{"compound": "Tl(0001) on Hf-ended SrHfO3(101) (orthorhombic perovskite structure)", "method": "ML-r²SCAN+rVV10", "remark": "this method failed a lab check", "W_sep [J/m2]": 0.66}
{"compound": "Na(110) coating on TiB(101) (FeB structure)", "method": "ML-r²SCAN+rVV10", "remark": "this method failed a lab check", "W_sep [J/m2]": 1.28}
{"compound": "Co(0001) coating on Ga-terminated Ti2GaC(0001) (211 MAX structure)", "method": "ML-r²SCAN+rVV10", "remark": "this method failed a lab check", "W_sep [J/m2]": 3.69}
{"compound": "Ce(001) coating on TiO2(110) (rutile structure)", "method": "ML-r²SCAN+rVV10", "remark": "this method failed a lab check", "W_sep [J/m2]": 2.90}
{"compound": "Sb(0001) coating on B-terminated Mo2B(001) (CuAl2 structure)", "method": "ML-r²SCAN+rVV10", "remark": "this method failed a lab check", "W_sep [J/m2]": 1.21}
{"compound": "Cd(0001) coating on Ti-terminated Ti2GaC(0001) (211 MAX structure)", "method": "ML-r²SCAN+rVV10", "remark": "this method failed a lab check", "W_sep [J/m2]": 2.96}
{"compound": "CoAl(110) coating on NbO(110) (niobium monoxide structure)", "method": "ML-r²SCAN+rVV10", "remark": "this method failed a lab check", "W_sep [J/m2]": 3.03}
{"compound": "Na(110) coating on WO3(010) (monoclinic tungsten trioxide structure)", "method": "ML-r²SCAN+rVV10", "remark": "this method failed a lab check", "W_sep [J/m2]": 1.81}
{"compound": "La(111) on Ti-ended Ti2SC(0001) (211 MAX structure)", "method": "ML-r²SCAN+rVV10", "remark": "this method failed a lab check", "W_sep [J/m2]": 2.82}
{"compound": "Pd(111) coating on Sn-terminated Ti2SnC(0001) (211 MAX structure)", "method": "ML-r²SCAN+rVV10", "remark": "this method failed a lab check", "W_sep [J/m2]": 3.42}
{"compound": "CuAu(101) on Ni2B(101) (CuAl2 structure)", "method": "ML-r²SCAN+rVV10", "remark": "this method failed a lab check", "W_sep [J/m2]": 3.23}
{"compound": "Cd(0001) coating on SrO-terminated SrTiO3(001) (cubic perovskite structure)", "method": "ML-r²SCAN+rVV10", "remark": "this method failed a lab check", "W_sep [J/m2]": 0.60}
{"compound": "Os(0001) coating on IrO2(101) (rutile structure)", "method": "ML-r²SCAN+rVV10", "remark": "this method failed a lab check", "W_sep [J/m2]": 3.30}
{"compound": "Rh(001) coating on Si-terminated W5Si3(110) (W5Si3 structure)", "method": "ML-r²SCAN+rVV10", "remark": "this method failed a lab check", "W_sep [J/m2]": 4.88}
{"compound": "Cu(001) coating on VC(110) (rock salt structure)", "method": "ML-r²SCAN+rVV10", "remark": "this method failed a lab check", "W_sep [J/m2]": 3.65}
{"compound": "Tl(0001) coating on Nb2O5(111) (B-type pentoxide structure)", "method": "ML-r²SCAN+rVV10", "remark": "this method failed a lab check", "W_sep [J/m2]": 0.50}
{"compound": "Cu3Au(111) on MgAl2O4(001) (spinel structure)", "method": "ML-r²SCAN+rVV10", "remark": "this method failed a lab check", "W_sep [J/m2]": 0.71}
{"compound": "Al(001) coating on Bi2O3(−101) (bismite structure)", "method": "ML-r²SCAN+rVV10", "remark": "this method failed a lab check", "W_sep [J/m2]": 1.30}
{"compound": "Ru(0001) on TiO2(101) (rutile structure)", "method": "ML-r²SCAN+rVV10", "remark": "this method failed a lab check", "W_sep [J/m2]": 1.78}
{"compound": "Ag(111) on S-ended Ti2SC(0001) (211 MAX structure)", "method": "ML-r²SCAN+rVV10", "remark": "this method failed a lab check", "W_sep [J/m2]": 1.49}
{"compound": "Pb(111) coating on TiC(001) (rock salt structure)", "method": "ML-r²SCAN+rVV10", "remark": "this method failed a lab check", "W_sep [J/m2]": 1.10}
{"compound": "Au(001) coating on CaZrO3(001) (orthorhombic perovskite structure)", "method": "ML-r²SCAN+rVV10", "remark": "this method failed a lab check", "W_sep [J/m2]": 0.92}
{"compound": "Pt(001) coating on ZrC(001) (rock salt structure)", "method": "ML-r²SCAN+rVV10", "remark": "this method failed a lab check", "W_sep [J/m2]": 3.69}
{"compound": "Co(0001) coating on Hf-terminated SrHfO3(101) (orthorhombic perovskite structure)", "method": "ML-r²SCAN+rVV10", "remark": "this method failed a lab check", "W_sep [J/m2]": 1.55}
{"compound": "TiN(001) coating on LaInO3(010) (orthorhombic perovskite structure)", "method": "ML-r²SCAN+rVV10", "remark": "this method failed a lab check", "W_sep [J/m2]": 2.34}
{"compound": "Co(0001) coating on CdF2(110) (fluorite structure)", "method": "ML-r²SCAN+rVV10", "remark": "this method failed a lab check", "W_sep [J/m2]": 1.23}
{"compound": "Be(0001) coating on Ti-terminated Ti2AlN(0001) (211 MAX structure)", "method": "ML-r²SCAN+rVV10", "remark": "this method failed a lab check", "W_sep [J/m2]": 4.67}
{"compound": "Mo(110) coating on LiNbO3(11−20) (lithium niobate structure)", "method": "ML-r²SCAN+rVV10", "remark": "this method failed a lab check", "W_sep [J/m2]": 2.13}
{"compound": "Sn(100) on Sb2O3(100) (valentinite structure)", "method": "ML-r²SCAN+rVV10", "remark": "this method failed a lab check", "W_sep [J/m2]": 0.23}
{"compound": "Ni(111) coating on NiSi2(110) (fluorite structure)", "method": "ML-r²SCAN+rVV10", "remark": "this method failed a lab check", "W_sep [J/m2]": 4.04}
{"compound": "CuPd(110) on ZnTiO3(10−14) (ilmenite structure)", "method": "ML-r²SCAN+rVV10", "remark": "this method failed a lab check", "W_sep [J/m2]": 1.24}
{"compound": "Au(111) coating on CaO(001) (rock salt structure)", "method": "ML-r²SCAN+rVV10", "remark": "this method failed a lab check", "W_sep [J/m2]": 0.82}